This document contains no calculations or measurements, only machine-learned estimates of what each named method would give. Some random noise has been added.

Based on surrogate r2SCAN, the interfacial dopant segregation energy for the Hf interstitial located at the Si(001)/Yb boundary (remark: an idealized interface) is estimated at -1.7 eV.
Surrogate r2SCAN puts the segregation energy per dopant atom for the TaSn2/Si(001) heterointerface hosting the Ta interstitial (remark: an idealized interface) at -2.13 eV.
According to surrogate r2SCAN, the interface segregation energy (referenced to the dopant inside the semiconductor, negative if the best interface site attracts it) for the Cr_i defect at the interface of Cu (fcc) on SiGe(110) (remark: an idealized interface) equals about -1.7 eV.
As for Te on a host lattice site at the buried interface of Gd3Si5 (AlB2 type with ordered vacancies)-covered SiGe(110) (remark: an idealized interface), the energy of segregation (dopant at the optimal interface site minus dopant in the semiconductor) with surrogate r2SCAN comes out at about -3.8 eV.
When TiSi2 on Ge(111) with H at an interstitial site at the interface (remark: an idealized interface) is treated with surrogate r2SCAN, the interface segregation energy is about -1.20 eV.
The segregation energy (best interface site versus semiconductor bulk, negative values favour pile-up) obtained with surrogate r2SCAN for an extra Na atom between lattice sites at the plane of contact between Nb3Sn and Si(001) (remark: an idealized interface) is -1.90 eV.
In the surrogate r2SCAN description of NiGa on Si(111) with Mg occupying one Si site at the interface (remark: an idealized interface), the interface segregation energy (lowest-energy interface site minus semiconductor bulk site) is about -2.2 eV.
The segregation energy per atom (most stable interface position minus a position inside the semiconductor) obtained with surrogate r2SCAN for Na at an interstitial site at the buried interface of Ca5Si3-covered Ge(001) (remark: an idealized interface) is about -1.0 eV.
Property: interface segregation energy (referenced to the dopant inside the semiconductor, negative if the best interface site attracts it); system: an interface between Y2C and Si(001) containing an interstitial Zr atom (remark: an idealized interface); surrogate r2SCAN value: -1.4 eV.
Our surrogate r2SCAN estimate of the segregation energy (negative when the best interface site is more stable than a site inside the semiconductor) for one S atom in an interstitial position where Y5Ge3 (Mn5Si3 type) meets Ge(111) (remark: an idealized interface) is -5.83 eV.
We report the surrogate r2SCAN segregation energy (best interface site versus semiconductor bulk, negative values favour pile-up) for an extra Hf atom between lattice sites at the plane of contact between FeGe and Ge(001) (remark: an idealized interface) as about -3.9 eV.
